Estimated by a model fitted to DFT

[ML-predicted r2SCAN+rVV10] Li(110) on W5Si3(101) (W5Si3 structure) (remark: this method has passed no lab check, and failed one on pairs that react): work of separation = 2.31 J/m²
[ML-predicted r2SCAN+rVV10] Os (10-10) on top of AuSn4 (001): work of separation = 2.87 J/m²